Neural-network predictions for possibly hypothetical materials (not first-principles results).

With ML-r2SCAN, we obtain for a (210) slab of ordered Mg0.25Zn0.75S (P-43m) (from the bulk band edges) an ionisation energy of 6.3 eV.

With ML-HSE06, we obtain for a (001) slab of Ba2HfF8 (Pnma) (from the bulk band edges) an ionisation energy of 9.4 eV.

Calculations on a (0001) slab of CsNpNbO6 (P-3m1) (from the bulk band edges) with ML-HSE06 yield an ionisation energy of 5.4 eV.

Calculations on a (11-1) slab of FeCoNi4F12 (P2/c) (from the bulk band edges) with ML-r²SCAN+U yield an ionisation energy of 6.0 eV.

With ML-r2SCAN, we obtain for the (110) surface of BP (F-43m) (from the bulk band edges) an ionisation energy of 5.7 eV.

Calculations on a (101) slab of ZnAlF5 (Immm) (from the bulk band edges) with ML-HSE06 yield an ionisation energy of 10.4 eV.

Calculations on a (0001) slab of Li2ScIO6 (R3) (from the bulk band edges) with ML-r2SCAN yield an ionisation energy of 6.5 eV.

Calculations on a (11-23) slab of iron(III) fluoride (R-3c) (from the bulk band edges) with ML-HSE06 yield an ionisation energy of 12.1 eV.

Calculations on a (110) slab of Sn5O2(AsO4)2 (P-1) (from the bulk band edges) with ML-HSE06 yield an ionisation energy of 5.8 eV.

Calculations on a (001) slab of CsPbMoF6 (Imma) (from the bulk band edges) with ML-HSE06 yield an ionisation energy of 5.0 eV.

Calculations on a (110) slab of Y3Ge6N11 (P4bm) (from the bulk band edges) with ML-r2SCAN yield an ionisation energy of 4.6 eV.

Calculations on a (10-10) slab of cadmium sulfide (P6_3mc) (from the bulk band edges) with ML-HSE06 yield an ionisation energy of 6.8 eV.

With ML-HSE06, we obtain for a (001) slab of Li2CdGeSe3S (C2/c) (from the bulk band edges) an ionisation energy of 6.1 eV.

Calculations on a (102) slab of LiZn4As3 (P4/mmm) (from the bulk band edges) with ML-r²SCAN+rVV10 yield an ionisation energy of 4.3 eV.

Calculations on a (10-1) slab of BaCaGeO4 (P2_1/m) (from the bulk band edges) with ML-r²SCAN+rVV10 yield an ionisation energy of 5.0 eV.

With ML-HSE06, we obtain for the (100) surface of LiHSO4 (P21/c) (from the bulk band edges) an ionisation energy of 8.8 eV.

With ML-HSE06, we obtain for a (013) slab of LiCaSb (Pnma) (from the bulk band edges) an ionisation energy of 3.8 eV.

With ML-r²SCAN+rVV10, we obtain for the (10-11) surface of KPrS2 (R-3m) (from the bulk band edges) (remark: 4f levels left out) an ionisation energy of 4.9 eV.

With ML-r2SCAN, we obtain for the (21-31) surface of ScF3 (P6/mmm) (from the bulk band edges) an ionisation energy of 11.1 eV.

Calculations on a (010) slab of Na2H4O6P2Sn2 (P2_1/c) (from the bulk band edges) with ML-r²SCAN+rVV10 yield an ionisation energy of 5.5 eV.

Calculations on a (20-1) slab of arsenic trioxide (C2/m) (from the bulk band edges) with ML-HSE06 yield an ionisation energy of 6.4 eV.

With ML-HSE06, we obtain for a (10-11) slab of C12H24N3O12Sm (R3) (from the bulk band edges) (remark: 4f levels left out) an ionisation energy of 7.4 eV.

With ML-r²SCAN+rVV10, we obtain for the (023) surface of Tl2AgAsS4 (P-1) (from the bulk band edges) an ionisation energy of 5.3 eV.

With ML-r2SCAN, we obtain for a (0001) slab of Sr3GaN3 (P6_3/m) (from the bulk band edges) an ionisation energy of 3.6 eV.

Calculations on a (2-1-12) slab of Na2HfBr6 (P-31m) (from the bulk band edges) with ML-HSE06 yield an ionisation energy of 7.8 eV.

Calculations on a (1-10) slab of LiLa3OsO6 (P-1) (from the bulk band edges) with ML-r2SCAN yield an ionisation energy of 3.0 eV.

With ML-HSE06, we obtain for a (100) slab of TiTe2O6 (P4_2/mnm) (from the bulk band edges) an ionisation energy of 7.6 eV.

With ML-r2SCAN, we obtain for a (100) slab of strontium bismuth tantalate (Cmc2_1) (from the bulk band edges) an ionisation energy of 7.8 eV.

With ML-r2SCAN, we obtain for a (10-11) slab of nickel oxide (P6_3/mmc) (from the bulk band edges) an ionisation energy of 5.1 eV.

Calculations on a (100) slab of ZnHfF6 (Fm-3m) (from the bulk band edges) with ML-r2SCAN yield an ionisation energy of 10.3 eV.

Calculations on a (11-20) slab of BiAlSe3 (R3m) (from the bulk band edges) with ML-r2SCAN yield an ionisation energy of 5.6 eV.

With ML-r²SCAN+rVV10, we obtain for a (10-1) slab of HgSb2Se4 (C2/m) (from the bulk band edges) an ionisation energy of 5.1 eV.